# Surrogate-model predictions for materials that may not exist

With ML-r2SCAN+rVV10, we obtain for a neutral Zr vacancy in Ba2ZrTe4 (P21/m) (Zr-rich) a formation energy of 4.6 eV.
Calculations on the crystalline ZrC/amorphous Al2O3 interface with ML-DFT (r2SCAN) (remark: a learned potential made the glass; this method failed a lab check) yield an effective work function of 4.3 eV.
Calculations on a-ZrO2-BaO-HfO2 (molar ratio 56:25:19) with ML-DFT (r2SCAN) (remark: a learned potential made the glass) yield a static dielectric constant of 19.
With ML-HSE06 with spin–orbit coupling, we obtain for InAs0.4375P0.5625/In0.4375Ga0.5625As0.9375P0.0625 on AlP(110) (remark: this method failed a lab check) a hole barrier from the first layer into the second of -0.1 eV.